Task: estimate the ML-DFT (r2SCAN) result for Sn₂Ni₂Sr [Fddd].
Answer: wavelength (dip in reflectance) 452 nm

Q: What does ML-DFT (r2SCAN) give for IrPt₂Ba₅ [I4/mcm]?
A: The wavelength (dip in reflectance) is 489 nm.

Q: What does ML-DFT (r2SCAN) give for SnCu₃Fe₃Ti₃C₂ [R3̄m]?
A: The wavelength (dip in reflectance) is 500 nm.

Q: What does ML-DFT (r2SCAN) give for Ti₁₇GaO₃₆ [Cmmm]?
A: The wavelength (dip in reflectance) is 574 nm.

Task: estimate the ML-DFT (r2SCAN) result for ZrWSb [Fddd].
Answer: wavelength (dip in reflectance) 498 nm

Task: estimate the ML-DFT (r2SCAN) result for V₄Mg₂O₉ [C2/c].
Answer: wavelength (dip in reflectance) 590 nm

Task: estimate the ML-DFT (r2SCAN) result for Rh₃Y [Pnma].
Answer: wavelength (dip in reflectance) 460 nm

Q: What does ML-r²SCAN+rVV10 give for Hf₄Ti₄Te₆AsRu [I4/mmm]?
A: The wavelength (dip in reflectance) is 492 nm.

Task: estimate the ML-DFT (r2SCAN) result for Cu₂HoSi₂ [I4/mmm].
Answer: wavelength (dip in reflectance) 508 nm

Q: What does ML-DFT (r2SCAN) give for Al₄Zr₂Pd₃ [C2/m]?
A: The wavelength (dip in reflectance) is 435 nm.

Q: What does ML-DFT (r2SCAN) give for Zn₇V [Fm3̄m]?
A: The wavelength (dip in reflectance) is 560 nm.

Task: estimate the ML-DFT (r2SCAN) result for RuMg₄Si [F4̄3m].
Answer: wavelength (dip in reflectance) 538 nm

Task: estimate the ML-r²SCAN+rVV10 result for Sn₁₀Ge₅Se₆S₉ [Pmmm].
Answer: wavelength (dip in reflectance) 528 nm

Q: What does ML-DFT (r2SCAN) give for Mg₆Sr₂Ge₃ [P6̄2m]?
A: The wavelength (dip in reflectance) is 616 nm.

Q: What does ML-r²SCAN+rVV10 give for Ba₂As [R3̄m]?
A: The wavelength (dip in reflectance) is 593 nm.

Task: estimate the ML-DFT (r2SCAN) result for SbPd₄AuSn₂ [R3̄m].
Answer: wavelength (dip in reflectance) 486 nm

Q: What does ML-DFT (r2SCAN) give for Ca3YHf2As6 [C2/m]?
A: The wavelength (dip in reflectance) is 402 nm.

Task: estimate the ML-DFT (r2SCAN) result for RhCuMg₉La [C2].
Answer: wavelength (dip in reflectance) 478 nm

Task: estimate the ML-DFT (r2SCAN) result for Mg5NiAg6 [Immm].
Answer: wavelength (dip in reflectance) 585 nm

Q: What does ML-DFT (r2SCAN) give for Sn₂RhCa [Cmcm]?
A: The wavelength (dip in reflectance) is 549 nm.

Q: What does ML-DFT (r2SCAN) give for Ga₁₂Zn₆ScZrCa₂ [Amm2]?
A: The wavelength (dip in reflectance) is 575 nm.

Task: estimate the ML-DFT (r2SCAN) result for PdRuY₂ [Fm3̄m].
Answer: wavelength (dip in reflectance) 415 nm

Q: What does ML-DFT (r2SCAN) give for IrTi₂Ca₄ [R3̄m]?
A: The wavelength (dip in reflectance) is 451 nm.

Q: What does ML-DFT (r2SCAN) give for TbSb5Mg2 [Immm]?
A: The wavelength (dip in reflectance) is 468 nm.